Neural-network predictions for known or invented materials (not simulated directly).

[ML-r2SCAN+rVV10] cubic CoAl(100) with a cubic Au(100) overlayer, lattice match 2 (remark: this method failed a lab check): interfacial work of separation = 4.0 J m-2
[ML-r2SCAN+rVV10] monoclinic Ag2NaRb3Sb2 (Pm): shear modulus of elasticity = 9 GPa
[ML-r²SCAN] V in W at 550 K: intergranular segregation free energy = -0.2 eV
[ML-r²SCAN] rhombohedral Ba2I2Pt (R-3m): formation energy = -1.6 eV per atom
[ML-r²SCAN] tetragonal CuGe4Pd3Sc2 (P-4m2): B_0 = 125 GPa
[ML-r2SCAN+rVV10 with HSE06 band edges] cubic Pt(110)/trigonal La2O2S(0001) Schottky contact (remark: this method failed a lab check): n-type SBH = 2.2 eV
[ML-HSE06 + spin-orbit coupling] GaAs0.1875Sb0.8125/In0.5Ga0.5As0.25Sb0.75 on Mg0.625Cd0.375S(001) (remark: this method failed a lab check): conduction-band offset (In0.5Ga0.5As0.25Sb0.75 minus GaAs0.1875Sb0.8125) = -0.3 eV
[ML-r2SCAN+rVV10 with HSE06 band edges] I4/mcm Ta2Ni(110) on C2/m BiSe2(100) (remark: this method failed a lab check): n-type SBH = 0.4 eV
[ML-HSE06] tetragonal Co3Te7V (P42/nmc): formation energy = -0.2 eV per atom
[ML-r2SCAN+rVV10 with HSE06 band edges] AgMg(110) bonded to ThO2(111) (fluorite type): n-type SBH = 1.9 eV
[ML-HSE06] amorphous Sb51Ga6S33Se10 (remark: a learned potential made the glass): estimated gap without tail states = 1.6 eV
[ML-r2SCAN with HSE06's shift] Ge41Sb20Te28S11 glass (remark: a learned potential made the glass; this method failed a lab check): estimated E_g (Tauc) = 0.4 eV
[ML-r²SCAN] MgAg4Sn (C2/m): formation energy = 0.0 eV per atom
[ML-RPBE] orthorhombic MgPdYb (Pnma), (101)-oriented surface: OH adsorption energy (RPBE) = -2.0 eV
[ML-r2SCAN+D3] Ge17Si9As4Te70 glass (remark: a learned potential made the glass): estimated gap without tail states = 1.0 eV
[ML-r²SCAN] tetragonal B2Ce3Ni12Y (P-4m2): formation energy = -0.4 eV per atom
[ML-GGA-PBEsol] cubic Cu4Sb2TiZr (Fm-3m): ρ(300 K) = 51 micro-ohm cm
[ML-r2SCAN with HSE06 band edges] Ba18Si4O11 (P21), N on O's site (remark: further charges may be stable): acceptor ionization energy (-1/0) = 0.3 eV
[ML-HSE06 + spin-orbit coupling] AlxGa1−xAs (x = 0.5)/In0.1875Al0.3125Ga0.5As0.8125P0.1875 heterojunction, strained to InP (110) (remark: this method failed a lab check): valence-band offset (Al0.5Ga0.5As minus In0.1875Al0.3125Ga0.5As0.8125P0.1875) = 0.0 eV
[ML-r2SCAN+rVV10] orthorhombic Br8F4K3Rb (Pma2): formation energy = -1.5 eV per atom
[ML-r²SCAN] glassy Co65Y21P14 (remark: a learned potential made the glass): formation energy per atom = -0.3 eV per atom
[ML-r2SCAN+U] monoclinic Na4O10PaSrU (P21), (102)-oriented surface, from the bulk band edges: IP = 5.3 eV
[ML-HSE06 + spin-orbit coupling] InxGa1−xP (x = 0.3125)/In0.1875Al0.5625Ga0.25As heterojunction, strained to CdS (001) (remark: this method failed a lab check): conduction-band offset (In0.1875Al0.5625Ga0.25As minus In0.3125Ga0.6875P) = 0.1 eV
[ML-r2SCAN+rVV10] orthorhombic FK4P (Cmcm): average electron effective mass = 0.3 m_e